Machine-learning estimates, not calculations

1. cubic HfO₂(111) covered by Ru₇B₃(0001): ML-estimated r2SCAN+rVV10 (remark: this method failed a lab check: work of separation) work of separation (WoS) 1.94 J m⁻²
2. Ni₃B(010) covered by W₅Si₃(110): ML-estimated r2SCAN+rVV10 work of separation (WoS) 5.56 J m⁻²
3. CdTe(110) covered by Ta₂GaC(0001): ML-estimated r2SCAN+rVV10 (remark: this method failed a lab check: work of separation) work of separation (WoS) 2.02 J m⁻²
4. YPt₂(111) covered by Fe₃C(010): ML-estimated r2SCAN+rVV10 work of separation (WoS) 3.85 J m⁻²
5. YZn(100) covered by TaAs(103): ML-estimated r2SCAN+rVV10 work of separation (WoS) 2.79 J m⁻²
6. Im-3m Li(111) on Pm-3m Ni3Si(110): ML-estimated r2SCAN+rVV10 work of separation (WoS) 2.72 J m⁻²
7. KLaTe₂(10-14) covered by SiO₂(001) (I-42d): ML-estimated r2SCAN+rVV10 work of separation (WoS) 1.54 J m⁻²
8. Pd₃S(111) covered by NbC(100): ML-estimated r2SCAN+rVV10 work of separation (WoS) 2.76 J m⁻²